- Re2Hf3Si3 (I4/mmm, No. 139), (001) slab: an ML model of the study of adsorption in HSE06 (starting from r2SCAN's structures) HSE06 adsorption energy of O -1.6 eV
- In0.125Al0.875N/Al0.8125Ga0.1875N on GaN(0001): ML-HSE06 + SOC (remark: this method failed a lab check) CBO (Al0.8125Ga0.1875N − In0.125Al0.875N) 0.4 eV
- potassium tantalate–BaSn0.5Hf0.5O3 heterointerface on a (001) PrScO3 substrate: an ML model of a dielectric-dependent hybrid + SOC (remark: this method failed a lab check) CBO (BaHf0.5Sn0.5O3 − KTaO3) 2.8 eV
- BaLiTeF (P4/nmm, No. 129): ML-r2SCAN+rVV10 bulk modulus K 39 GPa